# A fitted model's guesses for real and hypothetical materials (not first-principles results)

ML-r2SCAN+rVV10 with HSE06 band edges gives a cubic ScAl3(111)/orthorhombic MoO3(100) stack (remark: this method failed a lab check) an electron barrier of 0.19 eV.

ML-r2SCAN+rVV10 with HSE06 band edges gives Pm-3n Nb3Au(100) on Pm-3m Ca3PN(110) (remark: this method failed a lab check) an electron barrier of 0.71 eV.

ML-r2SCAN+rVV10 with HSE06 band edges predicts that an α2-Ti3Al(10-10)/orthorhombic OsP2(101) stack (remark: this method failed a lab check) has an electron barrier of 0.59 eV.

ML-r2SCAN+rVV10 with HSE06 band edges gives a fcc Cu(110)/trigonal BaSb2O6(11-20) stack (remark: this method failed a lab check) an electron barrier of 1.29 eV.

ML-r2SCAN+rVV10 with HSE06 band edges gives Pmmn TaNi3(001) on P63/mmc InSe(0001) (remark: this method failed a lab check) an electron barrier of 0.20 eV.

ML-r2SCAN+rVV10 with HSE06 band edges predicts that a tetragonal ZrSiS(001)/ilmenite-type CaSnO3(0001) stack (remark: this method failed a lab check) has an electron barrier of 3.50 eV.

ML-r2SCAN+rVV10 with HSE06 band edges gives I41md TaAs(103) on R-3c TeO3(0001) (remark: this method failed a lab check) an electron barrier of -0.23 eV.

ML-r2SCAN+rVV10 with HSE06 band edges gives a hexagonal NbAu2(10-10)/tetragonal Ba2ZnN2(110) stack, lattice match 2 (remark: this method failed a lab check) an electron barrier of -0.06 eV.

ML-r2SCAN+rVV10 with HSE06 band edges predicts that P-62m Pd2Si(11-21) on R-3m SrCN2(01-12) (remark: this method failed a lab check) has an electron barrier of 2.25 eV.

ML-r2SCAN+rVV10 with HSE06 band edges gives Pm-3m YMg(110) on Pm-3m RbAu(110) (remark: this method failed a lab check) an electron barrier of -0.29 eV.

ML-r2SCAN+rVV10 with HSE06 band edges predicts that a B2 ErMg(100)/TiO2(110) (P42/mnm) stack (remark: this method failed a lab check; 4f levels left out) has an electron barrier of 0.32 eV.

ML-r2SCAN+rVV10 with HSE06 band edges gives a TiSi2(001) (Fddd)/orthorhombic AlInN2(110) [wurtzite (10-10)] stack (remark: this method failed a lab check) an electron barrier of 0.21 eV.

ML-r2SCAN+rVV10 with HSE06 band edges gives a rock-salt InTe(100)/tetragonal Cu2HgSiTe4(110) stack (remark: this method failed a lab check) an electron barrier of 0.34 eV.

ML-r2SCAN+rVV10 with HSE06 band edges gives P-62m Pd2Si(0001) on R-3 Ba2BiSbO6(11-20) (remark: this method failed a lab check) an electron barrier of 1.01 eV.

ML-r2SCAN+rVV10 with HSE06 band edges gives an orthorhombic YGe(001)/cubic CdTe(100) stack (remark: this method failed a lab check) an electron barrier of 0.26 eV.

ML-r2SCAN+rVV10 with HSE06 band edges gives R32 Ni3Se2(10-11) on I4/mmm Ba4As2O(001) (remark: this method failed a lab check) an electron barrier of 0.82 eV.